Machine-learning estimates, not calculations

wurtzite GaN [P63mc], C at a Ga site paired with Ti at a Ga site by estimated HSE06 (remark: shallow levels aren't counted) → thermodynamic +2/+1 level above the valence band 2.43 eV
monoclinic HfO2, single Cu interstitial and Cd at a site normally held by Hf on neighbouring sites by estimated HSE06 (remark: shallow levels aren't counted) → (+1/0) level measured from the valence band maximum 1.12 eV
wurtzite BeO, N_O-S_O complex by estimated HSE06 (remark: shallow levels aren't counted) → +3/+2 level, VBM-referenced 0.26 eV
anatase TiO2, substitutional Ta on the Ti sublattice beside substitutional C on the O sublattice by ML-HSE06 (remark: shallow levels aren't counted) → transition level above valence band (+7/+5) 2.37 eV
β-Ga2O3, vacancy of O next to interstitial Ga by ML-HSE06 (remark: shallow levels aren't counted) → E(+1/-1) − E_VBM 4.18 eV
h-BN, substitutional Zn on the B site in the first coordination shell of interstitial Cr by ML-HSE06 (remark: shallow levels aren't counted) → 0/-1 ionization level above the VBM 4.99 eV
alpha-quartz SiO2 [P3221], nearest-neighbor pair of Sc at a Si site and substitutional Hf on the Si sublattice by estimated HSE06 (remark: shallow levels aren't counted) → +1/0 level, VBM-referenced 0.63 eV
silicon, Cu atom at an interstitial site next to interstitial Ni by estimated HSE06 (remark: shallow levels aren't counted) → transition level above valence band (+1/0) 0.97 eV
cubic diamond (C), complex of a C vacancy and an extra, interstitial F atom by ML-estimated HSE06 (remark: shallow levels aren't counted) → 0/-1 level relative to the VBM 1.56 eV
cubic Sc2O3 [Ia-3], Be on Sc's site next to Hf on Sc's site by estimated HSE06 (remark: shallow levels aren't counted) → E(+1/0) − E_VBM 0.83 eV
wurtzite AlN [P63mc], nearest-neighbor pair of an extra, interstitial Cr atom and I replacing a N atom by ML-predicted HSE06 (remark: shallow levels aren't counted) → (+1/0) level measured from the valence band maximum 4.59 eV
2H-WS2 [P63/mmc], complex of beryllium substituting for tungsten and a Ta_W substitution by estimated HSE06 (remark: shallow levels aren't counted) → thermodynamic charge transition level (-1/-2) from the valence band 0.86 eV
Hf0.5Zr0.5O2 in hafnia's polar orthorhombic form, with Hf and Zr in alternate (001) planes, Al on the Zr sublattice in the first coordination shell of the Hf monovacancy by ML-HSE06 (remark: shallow levels aren't counted) → thermodynamic charge transition level (-1/-3) from the valence band 1.89 eV
α-Al2O3, interstitial Cl next to interstitial N by ML-HSE06 (remark: shallow levels aren't counted) → +2/+1 level, VBM-referenced 2.39 eV
α-quartz GeO2 [P3121], one S atom in place of a host O atom next to Mg at a site normally held by Ge by ML-predicted HSE06 (remark: shallow levels aren't counted) → transition level above valence band (+2/0) 2.3 eV
SiGe, ordered as zinc blende (the real alloy is random), P on Ge's site next to interstitial Ni by surrogate HSE06 (remark: shallow levels aren't counted) → thermodynamic charge transition level (+1/0) from the valence band 1.02 eV
CuAu-I ordered InGaAs2 [P-4m2], C_As-Na_Ga pair, an ordered alloy by estimated HSE06 (remark: shallow levels aren't counted) → ε(-1/-2) above the valence band maximum 0.4 eV
hafnon, HfSiO4, C on the Hf sublattice and an extra Fe atom between lattice sites side by side by estimated HSE06 (remark: shallow levels aren't counted) → +4/+3 level relative to the VBM 0.23 eV
4H-SiC, complex of a C vacancy and interstitial Li by estimated HSE06 (remark: shallow levels aren't counted) → 0/-1 level relative to the VBM 2.14 eV
rhombohedral LaAlO3 [R-3c], interstitial H adjacent to substitutional Be on the Al site by ML-predicted HSE06 (remark: shallow levels aren't counted) → ε(+2/+1) − E_V 0.4 eV
zinc-blende GaAs, Sc_Ga substitutional defect next to an extra N atom between lattice sites by estimated HSE06 (remark: shallow levels aren't counted) → 0/-1 level relative to the VBM 0.64 eV
wurtzite ZnO, Ga on Zn's site next to Sn on Zn's site by ML-predicted HSE06 (remark: shallow levels aren't counted) → transition level above valence band (+2/+1) 2.09 eV
zinc-blende GaP [F-43m], interstitial C next to interstitial H by estimated HSE06 (remark: shallow levels aren't counted) → 0/-1 charge-state transition energy above the VBM 1.2 eV
β-Si3N4, Li in place of one Si atom paired with a Cr atom at an interstitial site by ML-predicted HSE06 (remark: shallow levels aren't counted) → ε(0/-1) − E_V 2.21 eV